Rough figures, taken from calculations and perturbed at random.

Result for an Al–F defect pair (Al_Ga–F_O) in β-Ga₂O₃, approximate r2SCAN meta-GGA level, lowest energy found relative to the nearest-neighbour configuration for defects 3.65 Å apart in charge state +1: about -0.29 eV.
Approximate r2SCAN meta-GGA | a Ga–Ga defect pair (Ga_Ge–Ga_Ge) in Ge | lowest energy found relative to the nearest-neighbour configuration for defects 4.71 Å apart in charge state -2 | about -0.48 eV
Using approximate r2SCAN meta-GGA, we find that the lowest energy found relative to the nearest-neighbour configuration for defects 4.22 Å apart in charge state +1 for an Al–F defect pair (Al_Y–F_O) in C-type Y₂O₃ is 0.75 eV.
For an Al–vacancy defect pair (Al_Sc–V_O) in cubic Sc₂O₃, the approximate r2SCAN meta-GGA lowest energy found relative to the nearest-neighbour configuration for defects 4.8 Å apart in charge state +2 is about 0.48 eV.
We report the approximate r2SCAN meta-GGA lowest energy found relative to the nearest-neighbour configuration for defects 4.77 Å apart in charge state -1 for F on O's site next to Mg on Hf's site in HfZrO4 (Pc, an ordered alloy) as 0.54 eV.
For an Al–S defect pair (Al_Zn–S_O) in ZnO, the lowest energy found relative to the nearest-neighbour configuration for defects 4.57 Å apart in charge state +1 at the approximate r2SCAN meta-GGA level of theory is -0.61 eV.
With the approximate r2SCAN meta-GGA functional, the lowest energy found relative to the nearest-neighbour configuration for defects 4.91 Å apart in charge state +3 for Ta on Zr's site next to a vacancy of O in monoclinic ZrO2 (P21/c) works out to about 0.00 eV.
Turning to a Bi–Ga defect pair (Bi_Si–Ga_Si) in Si, the approximate r2SCAN meta-GGA lowest energy found relative to the nearest-neighbour configuration for defects 3.85 Å apart in charge state 0 amounts to about 0.51 eV.
